To the reader: each result here is what a machine-learned model estimates the named functional would give, not a calculation or measurement. Some random noise has been added.

In the case of Zr₂Si on SiGe(110) with interstitial chlorine at the interface (remark: an idealized interface), the interfacial segregation energy from ML-predicted r2SCAN is -2.9 eV.
If ML-predicted r2SCAN is used for interstitial platinum located at the Ge(001)/Nb boundary (remark: an idealized interface), the resulting best-site segregation energy (interface minus semiconductor interior) is -2.77 eV.
Method: ML-predicted r2SCAN; property: segregation energy per dopant atom; structure: an interstitial scandium atom at the interface of Re (hcp) on SiGe(001) (remark: an idealized interface); value: -2.9 eV.
The ML-predicted r2SCAN result for the minimum segregation energy (interface minus semiconductor interior, at the most favourable site) of aluminum on the Si sublattice at the interface between ScTaO₄ and SiGe(001) (remark: an idealized interface; a learned potential made the glass) is about -0.6 eV.
The predicted segregation energy per dopant atom for sulfur substituting for Si at the IrO₂/Si(110) interface (remark: an idealized interface), using ML-predicted r2SCAN, is about -4.33 eV.
The short answer is that the ML-predicted r2SCAN minimum segregation energy (interface minus semiconductor interior, at the most favourable site) for ZrNi₃ on Si(001) with a substitutional boron atom at the interface (remark: an idealized interface) is -1.3 eV.
Method: ML-predicted r2SCAN; property: bulk-to-interface segregation energy; structure: a single oxygen interstitial at the interface of Ge(111) with an overlayer of PdGe (remark: an idealized interface); value: -0.9 eV.
The table lists the ML-predicted r2SCAN segregation energy per atom (most stable interface position minus a position inside the semiconductor) for the WGe₂/Si(111) heterointerface hosting the Te_Si substitutional defect (remark: an idealized interface) as -1.7 eV.
